Sr4Zr3O10 in Fmm2
functional: ML-r2SCAN meta-GGA
cohesive energy including spin-orbit coupling: 6.59 eV atom⁻¹

LaNi2Sn in P21/m
functional: ML-r2SCAN meta-GGA
cohesive energy including spin-orbit coupling: 4.47 eV atom⁻¹

Co6NiRu4Pt5Au2 in F222
functional: ML-r2SCAN meta-GGA
cohesive energy including spin-orbit coupling: 4.95 eV atom⁻¹

RbTl(SO4)2 in C2/m
functional: ML-r2SCAN meta-GGA
cohesive energy including spin-orbit coupling: 4.12 eV atom⁻¹

K4PtSi in I4/mcm
functional: ML-r2SCAN meta-GGA
cohesive energy including spin-orbit coupling: 2.35 eV atom⁻¹

WRh2Pt in Ama2
functional: ML-r2SCAN meta-GGA
cohesive energy including spin-orbit coupling: 6.10 eV atom⁻¹

CsTl4Cl5 in Immm
functional: ML-r²SCAN+rVV10
cohesive energy including spin-orbit coupling: 2.77 eV atom⁻¹

Ba2Ca3GaBi3SbN2 in C2221
functional: ML-r²SCAN+rVV10
cohesive energy including spin-orbit coupling: 3.66 eV atom⁻¹

MnHgBiClO8 in C2
functional: ML-r2SCAN meta-GGA
cohesive energy including spin-orbit coupling: 3.18 eV atom⁻¹

SrAg6Pd in Pnna
functional: ML-r2SCAN meta-GGA
cohesive energy including spin-orbit coupling: 3.04 eV atom⁻¹

Ta9VGa2C7 in I-42m
functional: ML-r2SCAN meta-GGA
cohesive energy including spin-orbit coupling: 7.48 eV atom⁻¹

ZrAu2Al3 in P6/mmm
functional: ML-r2SCAN meta-GGA
cohesive energy including spin-orbit coupling: 4.43 eV atom⁻¹

Cs2Ag3OsO6 in C2/m
functional: ML-r2SCAN meta-GGA
cohesive energy including spin-orbit coupling: 3.83 eV atom⁻¹

WSeO4 in Cc
functional: ML-r2SCAN meta-GGA
cohesive energy including spin-orbit coupling: 5.20 eV atom⁻¹

Re2TcMo3O15 in Pmma
functional: ML-r2SCAN meta-GGA
cohesive energy including spin-orbit coupling: 5.74 eV atom⁻¹

Y4AuCu2 in R-3m
functional: ML-r2SCAN meta-GGA
cohesive energy including spin-orbit coupling: 4.30 eV atom⁻¹